{"compound": "Bi4 Cu3 La3", "space_group": "I-43d, No. 220", "system": "Ga_{Bi}", "method": "ML-r2SCAN+rVV10 with HSE06 band edges", "remark": "further charges may be stable", "transition level below conduction band (0/-1) [eV]": 0.45}